Neural-network predictions for real and hypothetical materials (not simulated directly)

- 1L-PtS2 in contact with Ta(110): ML-r2SCAN+rVV10 unrelaxed work of separation 5.37 J/m²
- monolayer GaS on Ti(11-20): ML-r2SCAN+rVV10 unrelaxed work of separation 6.54 J/m²
- 1L-α-In2Se3 (tetrahedral In down) in contact with Ag(110): ML-r2SCAN+rVV10 unrelaxed work of separation 0.60 J/m²
- 1L-BiOCl in contact with In(001): ML-r2SCAN+rVV10 unrelaxed work of separation 0.27 J/m²
- 1L-MoSi2N4 in contact with graphite: ML-r2SCAN+rVV10 unrelaxed work of separation 0.35 J/m²
- 1L-ZrNCl in contact with Sn(100): ML-r2SCAN+rVV10 unrelaxed work of separation 0.29 J/m²
- monolayer h-BN on Ni(100): ML-r2SCAN+rVV10 unrelaxed work of separation 0.83 J/m²
- 1L-Sb2Te3 in contact with Cr(110): ML-r2SCAN+rVV10 unrelaxed work of separation 3.34 J/m²
- 1L-HfS2 in contact with TiTe2: ML-r2SCAN+rVV10 unrelaxed work of separation 0.25 J/m²
- 1L-HfS2 in contact with Fe(110): ML-r2SCAN+rVV10 unrelaxed work of separation 1.65 J/m²
- 1L-ZrNCl in contact with Td-WTe2: ML-r2SCAN+rVV10 unrelaxed work of separation 0.22 J/m²
- 1L-HfSe2 in contact with Ru(10-11): ML-r2SCAN+rVV10 unrelaxed work of separation 1.45 J/m²